Rough figures, taken from calculations and perturbed at random

Ge on La's site next to Zr on La's site in A-type La2O3 was studied in approximate HSE06 (remark: Ge_La–Zr_La(0) has rearranged away from the named sites; the host may rearrange around Ge_La–Zr_La(0)), where its E(+2/0) − E_VBM equals 3.4 eV. Within approximate HSE06, the first-neighbour pair formed by Mg substituting for Si and C at a site normally held by O in alpha-quartz SiO2 (P3221) (remark: C_O–Mg_Si(+2) has rearranged away from the named sites; C_O–Mg_Si(+2) may not be converged; C_O–Mg_Si(+1) may not be converged) is found to have a +2/+1 ionization level above the VBM of 3.6 eV. Within approximate HSE06, a vacancy left by a missing O atom in the first coordination shell of Sc substituting for Ce in fluorite CeO2 (remark: a lower state of Sc_Ce–v_O(0) may be missing) is found to have a ε(+1/0) above the valence band maximum of 2.94 eV. The Mg_B-N_B complex in hexagonal BN was studied in approximate HSE06 (remark: Mg_B–N_B(-2) has rearranged away from the named sites; some electrons of Mg_B–N_B(-2) may be the host's own; the host may rearrange around Mg_B–N_B(-2)), where its (-1/-2) level measured from the valence band maximum equals 4.84 eV. C on O's site next to Ca on Al's site in alpha-Al2O3 (R-3c) was studied in approximate HSE06, where its transition level above valence band (-1/-2) equals 5.16 eV. Within approximate HSE06, a complex of substitutional Ge on the Si sublattice and an O atom occupying a C site in 4H-SiC is found to have a transition level above valence band (+2/+1) of 1.41 eV. Within approximate HSE06, the nearest-neighbour configuration of one Mo atom in place of a host In atom and one F atom in place of a host O atom in bixbyite In2O3 is found to have a thermodynamic charge transition level (+3/+2) from the valence band of 2.31 eV. Within approximate HSE06, a nearest-neighbor pair of a Ta_W substitution and P substituting for Se in 2H-WSe2 (P63/mmc) is found to have an energy of the -1/-2 transition above the valence band top of 1.07 eV. Within approximate HSE06, the Ti_Hf-V_Hf complex in monoclinic HfO2 (remark: the host may rearrange around Ti_Hf–v_Hf(-1); the host may rearrange around Ti_Hf–v_Hf(-2); Ti_Hf–v_Hf can rearrange into a lower defect) is found to have a -1/-2 charge-state transition energy above the VBM of 2.33 eV. Within approximate HSE06, the nearest-neighbour pair of the Fe-on-Ga substitution and one F atom in place of a host N atom in α-GaN is found to have a transition level above valence band (+2/+1) of 0.52 eV. Within approximate HSE06, the H_i defect paired with an extra H atom between lattice sites at nearest-neighbour distance in zinc-blende ZnSe is found to have a position of the +2/0 level above the VBM of 0.32 eV. The Zn_Si-O_i pair in silicon was studied in approximate HSE06, where its transition level for -1/-2 relative to the VBM equals 0.65 eV.